1. C5H11GdO8 (space group P2_1/m, monoclinic): ML-HSE predicted band gap 6.99 eV
2. Rb2PbCr2O8 (space group R-3m, rhombohedral): ML-HSE predicted band gap 3.71 eV
3. NaAlGeO4 (space group Pna21): ML-HSE predicted band gap 5.78 eV
4. TiNb6MoO20 (space group Pm): ML-HSE predicted band gap 3.14 eV
5. Ga2AlO4 (space group Imma, orthorhombic): ML-HSE predicted band gap 2.23 eV
6. Li2BaAl2O2N2 (space group P4_2/m, tetragonal): ML-HSE predicted band gap 4.03 eV
7. In15Sn2Bi3Se6 (space group P-42_1m, tetragonal): ML-HSE predicted band gap 0.00 eV
8. CuRuF6 (space group P-31c): ML-HSE predicted band gap 1.82 eV
9. Sr2CaMoP4O13 (space group P-1, triclinic): ML-HSE predicted band gap 3.43 eV
10. Mg6Co3Si6N14 (space group P4, tetragonal): ML-GW (G0W0@r2SCAN) predicted band gap 2.17 eV
11. Cu6TaNbS8 (space group P-4m2): ML-HSE predicted band gap 2.66 eV
12. Ba3B2N4 (space group Pm-3m): ML-HSE06 with spin-orbit coupling predicted band gap 2.96 eV
13. Ra2CoTiO6 (space group C2/m, monoclinic): ML-HSE predicted band gap 2.32 eV
14. CsKZn2Sb2 (space group P-3m1, trigonal): ML-HSE predicted band gap 1.15 eV
15. Mg2BeZnO4 (space group Pna21): ML-GW (G0W0@r2SCAN) predicted band gap 5.99 eV
16. Ga15RuSi16O48 (space group Cm, monoclinic): ML-HSE predicted band gap 2.46 eV
17. C6H6N2OS2 (space group P2_1, monoclinic): ML-HSE predicted band gap 3.35 eV
18. CsTlGe2Te3 (space group P213): ML-HSE06 with spin-orbit coupling predicted band gap 1.51 eV
19. Cu2AuGeTe4 (space group I-42m, tetragonal): ML-HSE predicted band gap 0.00 eV
20. NaMn11Ge11O32(SO4) (space group P1, triclinic): ML-HSE predicted band gap 2.00 eV
21. indium orthophosphate (InPO4) (space group I4_1/amd, tetragonal): ML-HSEsol predicted band gap 5.04 eV
22. CdBe2Te3 (space group Cmc21): ML-HSE predicted band gap 2.84 eV
23. TiGe6NbMoF24 (space group P1, triclinic): ML-HSE predicted band gap 2.95 eV
24. calcium nitride fluoride (Ca2NF) (space group I4_1/amd, tetragonal): ML-HSE predicted band gap 2.70 eV
25. AlNbO3 (space group P321, trigonal): ML-HSE predicted band gap 2.02 eV
26. BaAl2C2 (space group P-3m1, trigonal): ML-HSE predicted band gap 0.52 eV
27. Cs2KNpO5 (space group Immm, orthorhombic): ML-HSE predicted band gap 3.03 eV
28. diniobium trioxide (Nb2O3) (space group R-3, rhombohedral): ML-HSE predicted band gap 0.52 eV
29. BaEuAg4Pd2F14 (space group P-4m2, tetragonal): ML-HSE predicted band gap 0.00 eV
30. Sr6MgCu3O12 (space group P63/m): ML-HSE predicted band gap 0.26 eV
31. Hg8SrTi2O9 (space group P1, triclinic): ML-HSE predicted band gap 2.15 eV
32. Ba2Sr4HfTi2S2O10 (space group Pmma, orthorhombic): ML-HSE predicted band gap 2.58 eV